Estimated by a model fitted to DFT

Within ML-predicted r2SCAN+rVV10, P42/n Zr3Si(100) on Fm-3m ScB12(100) is found to have a work of separation per unit area of 4.8 J m-2.
Within ML-predicted r2SCAN+rVV10, a Pt(111) (Fm-3m)/SrTl(100) (Pm-3m) junction is found to have a work of separation per unit area of 3.2 J m-2.
a Re(0001) (P6<sub>3</sub>/mmc)/CaO(100) (Fm-3m) junction was studied in ML-predicted r2SCAN+rVV10 (remark: this method failed a lab check: work of separation), where its work of separation per unit area equals 1.1 J m-2.
Within ML-predicted r2SCAN+rVV10, Sb(0001)/TiB(210) (FeB structure) (remark: this method has passed no lab check, and failed one on pairs that react) is found to have an interface separation energy of 1.9 J m-2.
Within ML-predicted r2SCAN+rVV10, Pm-3m YbIn(110) on Pm-3n Nb3Au(110) is found to have a work of separation per unit area of 3.2 J m-2.
Fm-3m K2SiF6(110) on P4/nmm LaOF(100) was studied in ML-predicted r2SCAN+rVV10, where its work of separation per unit area equals 0.5 J m-2.
a LaSeF(10-10) (P6<sub>3</sub>/mmc)/PbClF(001) (P4/nmm) junction was studied in ML-predicted r2SCAN+rVV10, where its work of separation per unit area equals 0.5 J m-2.
Within ML-predicted r2SCAN+rVV10, an AlP(110) (F-43m)/SrTa<sub>2</sub>O<sub>6</sub>(100) (Pnma) junction is found to have a work of separation per unit area of 1.5 J m-2.